Estimated by a model fitted to DFT

{"compound": "Rh(111) on Ta2C(0001) (anti-CdI2 structure)", "method": "ML-estimated r2SCAN+rVV10", "remark": "this method has passed no lab check, and failed one on pairs that react", "work of separation [J/m²]": 6.36}
{"compound": "P6_3/mmc Re (10-10) on Pm-3m Ca3SnO (110)", "method": "ML-estimated r2SCAN+rVV10", "remark": "this method failed a lab check: work of separation", "work of separation [J/m²]": 1.88}
{"compound": "interface between Ca (001) and ZrN (110) (rock salt structure)", "method": "ML-estimated r2SCAN+rVV10", "remark": "this method has passed no lab check, and failed one on pairs that react", "work of separation [J/m²]": 2.36}
{"compound": "R32 Ni3Se2(10-11) on P6/mmm BaAg5(0001)", "method": "ML-estimated r2SCAN+rVV10", "work of separation [J/m²]": 1.38}
{"compound": "Fd-3m MgSc2S4 (110) on F-43m TmNiSb (110)", "method": "ML-estimated r2SCAN+rVV10", "work of separation [J/m²]": 1.33}
{"compound": "R-3c NdAlO3 (0001) on P-3m1 La2O2S (0001)", "method": "ML-estimated r2SCAN+rVV10", "work of separation [J/m²]": 1.1}
{"compound": "Fm-3m Ir (110) on P6_3/mmc SrCuAs (11-20)", "method": "ML-estimated r2SCAN+rVV10", "remark": "this method failed a lab check: work of separation", "work of separation [J/m²]": 3}
{"compound": "Rh(111) on SiC(10−10) (4H structure)", "method": "ML-estimated r2SCAN+rVV10", "remark": "this method failed its lab check", "work of separation [J/m²]": 3.79}
{"compound": "Fm-3m Cu(100) on I4/mcm CuAl2(101)", "method": "ML-estimated r2SCAN+rVV10", "work of separation [J/m²]": 2.93}
{"compound": "Fm-3m Ag(111) on Fddd TiSi2(010)", "method": "ML-estimated r2SCAN+rVV10", "work of separation [J/m²]": 2.23}
{"compound": "P-3m1 PtSe2(0001) on I4/mcm Ta2B(211)", "method": "ML-estimated r2SCAN+rVV10", "work of separation [J/m²]": 1.93}
{"compound": "Fm-3m Rh (111) on P6/mmm SrPd5 (10-10)", "method": "ML-estimated r2SCAN+rVV10", "work of separation [J/m²]": 3.44}